Estimated by a model fitted to DFT

Crystal; Theory; Remark; W_sep [J/m2]
Sb(0001) in contact with anti-rutile-structured Ti2N(110); ML-estimated r²SCAN+rVV10; this method has passed no lab check, and failed one on pairs that react; 2.28
I41md TaP(001) on I4/mmm Y2BiO2(001); ML-estimated r²SCAN+rVV10; -; 2.74
Pnma Cr3C(001) grown on Pna2_1 CdP2(010); ML-estimated r²SCAN+rVV10; this method failed a lab check: work of separation; 2.39
P4/mmm TaRu(110) grown on R-3m YOF(01-12); ML-estimated r²SCAN+rVV10; this method failed a lab check: work of separation; 1.71
P6_3/mmc Ru2B3(10-11) grown on F-43m InAs(100); ML-estimated r²SCAN+rVV10; this method failed a lab check: work of separation; 2.35
Fe(110) in contact with C40-structured TaSi2(11−21); ML-estimated r²SCAN+rVV10; this method has passed no lab check, and failed one on pairs that react; 4.14
Pnnm InS(010) grown on Fd-3m MgSc2S4(110); ML-estimated r²SCAN+rVV10; -; 0.7
Fm-3m Co2MnSi(110) grown on Cmcm YSi(001); ML-estimated r²SCAN+rVV10; -; 2.7
P-6m2 MoC(11-20) on Fm-3m LiBr(100); ML-estimated r²SCAN+rVV10; this method failed a lab check: work of separation; 0.67
Pm-3m RuAl(100) grown on P4/nmm SnO(001); ML-estimated r²SCAN+rVV10; this method failed a lab check: work of separation; 2.23
Fm-3m SnF3(100) on Cmc21 Ag2GeS3(010); ML-estimated r²SCAN+rVV10; -; 0.44
Pmmn RuB2(110) grown on P4/mbm YB4(100); ML-estimated r²SCAN+rVV10; -; 2.74
Fdd2 Y3Ge5(010) grown on Fm-3m ErAs(100); ML-estimated r²SCAN+rVV10; -; 1.16
R-3m CaCN2(01-12) on P-1 CaGe2O5(10-1); ML-estimated r²SCAN+rVV10; -; 0.92
Pm-3m LiTl(111) on P42/nmc ZrO2(101); ML-estimated r²SCAN+rVV10; this method failed a lab check: work of separation; 0.94
Pnma NiGe(001) on Cmcm TiSi2(001); ML-estimated r²SCAN+rVV10; -; 2.2